ML-DFT-r2SCAN predicts that yttrium chromium oxide (Y$_3$Cr$_3$O$_5$) (Imm2) has a 12 component of the elastic stiffness tensor in Voigt notation of 75 GPa.
ML-DFT-r2SCAN gives barium strontium rhodium oxide (Ba$_3$SrRh$_2$O$_9$) (R3m) a 12 component of the elastic stiffness tensor in Voigt notation of 66 GPa.
ML-r²SCAN+rVV10 predicts that TlCaCl3 (Pnma) has a 12 component of the elastic stiffness tensor in Voigt notation of 20 GPa.
ML-DFT-r2SCAN gives PtAg$_4$La$_3$ intermetallic (C2/m) a 12 component of the elastic stiffness tensor in Voigt notation of 55 GPa.
ML-DFT-r2SCAN predicts that BaSiN2 (Pbca) has a 12 component of the elastic stiffness tensor in Voigt notation of 70 GPa.
ML-DFT-r2SCAN predicts that silver aluminum sulfide (Ag$_2$AlS$_3$) (Imm2) has a 12 component of the elastic stiffness tensor in Voigt notation of 43 GPa.
ML-DFT-r2SCAN predicts that calcium palladium platinum silicide (Ca$_2$Pd$_3$PtSi$_4$) (R$\bar{3}$m) has a 12 component of the elastic stiffness tensor in Voigt notation of 84 GPa.
ML-r²SCAN and HSE06 gives gallium nickel indium sulfide (Ga$_3$NiInS$_7$) (P6$_3$) a 12 component of the elastic stiffness tensor in Voigt notation of 30 GPa.
ML-DFT-r2SCAN predicts that erbium nickel rhodium carbide (Er$_2$Ni$_2$Rh$_4$C) (I4/mmm) has a 12 component of the elastic stiffness tensor in Voigt notation of 127 GPa.
ML-DFT-r2SCAN gives LaSiTa$_3$O$_{11}$ (C2) a 12 component of the elastic stiffness tensor in Voigt notation of 121 GPa.
ML-DFT-r2SCAN gives praseodymium ruthenium silicide (PrRuSi) (P4/nmm) a 12 component of the elastic stiffness tensor in Voigt notation of 77 GPa.
ML-DFT-r2SCAN gives BaSrCoSn$_4$Rh (P$\bar{1}$) a 12 component of the elastic stiffness tensor in Voigt notation of 38 GPa.
ML-DFT-r2SCAN predicts that BaHfIn intermetallic (P4/nmm) has a 12 component of the elastic stiffness tensor in Voigt notation of 26 GPa.
ML-DFT-r2SCAN gives ScTi$_3$Ni$_{12}$ intermetallic (C2/c) a 12 component of the elastic stiffness tensor in Voigt notation of 154 GPa.
ML-r²SCAN+rVV10 gives Ti13S24 (P-1) a 12 component of the elastic stiffness tensor in Voigt notation of 23 GPa.
ML-r²SCAN+rVV10 and r²SCAN predicts that BaSrZnBi$_2$ intermetallic (Cmc2$_1$) has a 12 component of the elastic stiffness tensor in Voigt notation of 26 GPa.